README: all listed values are machine-learned estimates of what the stated method would give and should not be cited as calculations or measurements. Some random noise has been added.

The short answer is that the estimated r2SCAN dopant segregation energy for interstitial vanadium at the interface of LaGe on Si(110) (remark: an idealized interface) is about -2.3 eV.
Question: For the TaRh3/Si(110) interface with interstitial W (remark: an idealized interface), what is the dopant segregation energy (best interface site relative to the semiconductor interior, negative if the interface is preferred) in estimated r2SCAN? Answer: -2.1 eV.
[estimated r2SCAN] The best-site segregation energy (interface minus semiconductor interior) for a single In atom replacing Ge at the plane of contact between YSb (rock salt) and Ge(001) (remark: an idealized interface) is -1.4 eV.
With exchange and correlation described by estimated r2SCAN, the segregation energy (final minus initial energy as the dopant leaves the semiconductor interior for the best interface site) for B occupying one Si site at an interface site in the TaRh3/Si(110) stack (remark: an idealized interface) is -0.67 eV.
Our estimated r2SCAN estimate of the solute segregation energy (energy with the dopant at its preferred interface site less that with it in the semiconductor) for interstitial Co sitting between the amorphous Tm0.9Zn0.1O1.45 film and the Ge(001) surface (remark: an idealized interface; a learned potential made the glass) is about -3.23 eV.
At the estimated r2SCAN level, the interfacial dopant segregation energy for one Ta atom in an interstitial position at an interface site in the amorphous Hf0.9Si0.1O1.45N0.36/SiGe(001) stack (remark: an idealized interface; a learned potential made the glass) is -3.9 eV.
With estimated r2SCAN, the segregation energy (dopant energy at the best interface site minus that inside the semiconductor) for one Ti atom in an interstitial position where Rh2Si meets Si(110) (remark: an idealized interface) is -1.9 eV.
Using estimated r2SCAN, we find that the interfacial segregation energy for B at an interstitial site placed at the IrSn-on-Ge(001) interface (remark: an idealized interface) is about -2.5 eV.
In this work, the bulk-to-interface transfer energy (dopant energy at the best interface site minus that in the semiconductor) for the Al-on-Si substitution at the plane of contact between PdSi (MnP type) and Si(110) (remark: an idealized interface) at the estimated r2SCAN level is -0.9 eV.
The estimated r2SCAN functional places the segregation energy for the Zn interstitial at the Si(001) face beneath a layer of Ca5Ge3 (remark: an idealized interface) at -2.0 eV.
Q: What is the estimated r2SCAN segregation energy (minimum dopant energy over interface sites minus its energy within the semiconductor) for substitutional C at the boundary between Ge(001) and a film of La5Si3 (remark: an idealized interface)? A: -1.97 eV.
The segregation energy (negative when the best interface site is more stable than a site inside the semiconductor) for interstitial Ru in the interfacial region of Hf3Si2/Si(111) (remark: an idealized interface), according to estimated r2SCAN, is about -2.6 eV.
